These calculated values have been blurred a little, so none is exact

Within approximate HSE06, N at an interstitial site directly beside one N atom in an interstitial position in 4H-SiC (P63mc) (remark: N_i can rearrange into a lower defect) is found to have a binding energy of the neutral pair of 2.59 eV.
Within approximate HSE06, a Si atom occupying an Al site beside C in place of one O atom in alpha-Al2O3 (R-3c) is found to have a binding energy of the pair in charge state +2 of 0.38 eV.
Within approximate HSE06, Lu substituting for Hf next to Ti substituting for Hf in monoclinic HfO2 (P21/c) is found to have a defect-pair binding energy for Lu_Hf(0) + Ti_Hf(0) → Lu_Hf–Ti_Hf(0) of 0.2 eV.